Estimates for ideal, clean interfaces

CuAu(101) deposited on Re-terminated ReB2(0001) (rhenium diboride type) was studied in ML-r²SCAN+rVV10 (remark: this method has passed no lab check, and failed one on pairs that react), where its work of separation equals 3.7 J/m².
trigonal La2O3(0001) deposited on tetragonal PbTiO3(100) was studied in ML-r²SCAN+rVV10, where its work of separation equals 1.6 J/m².
Within ML-r²SCAN+rVV10, tetragonal ZnGeAs2(110) deposited on cubic ScAuSn(110) is found to have a work of separation of 1.6 J/m².
Within ML-r²SCAN+rVV10, P-4m2 AlInAs2(001) [zincblende (100)] on Cmcm Sr3Sn2O7(100) is found to have a work of separation of 1 J/m².
Within ML-r²SCAN+rVV10, tetragonal Cu2CdSiTe4(001) deposited on tetragonal Cu2ZnSiTe4(001) is found to have a work of separation of 0.6 J/m².
hexagonal WC(11-20) deposited on hexagonal Hf3Al3C5(0001) was studied in ML-r²SCAN+rVV10, where its work of separation equals 3.9 J/m².
Within ML-r²SCAN+rVV10, hexagonal Hf5Al3N(10-10) deposited on orthorhombic Ge2ON2(100) (remark: this method failed a lab check: work of separation) is found to have a work of separation of 3.4 J/m².
Within ML-r²SCAN+rVV10, P4/mmm CuAu(101) on I41/amd TiO2(112) (remark: this method failed a lab check: work of separation) is found to have a work of separation of 0.6 J/m².